Learned estimates of DFT results (not calculations)

1. Ga(010) coating on γ-LiAlO2-type LiAlO2(100): ML-r2SCAN+rVV10 (remark: this method failed a lab check) separation work 0.32 J m⁻²
2. Na(110) on MoN(10−10) (δ-MoN structure): ML-r2SCAN+rVV10 (remark: this method failed a lab check) separation work 1.27 J m⁻²
3. V(110) on LaPO4(010) (monazite structure): ML-r2SCAN+rVV10 (remark: this method failed a lab check) separation work 1.13 J m⁻²
4. TiAl(101) on Zr-ended ZrB2(0001) (aluminium diboride structure): ML-r2SCAN+rVV10 (remark: this method failed a lab check) separation work 3.87 J m⁻²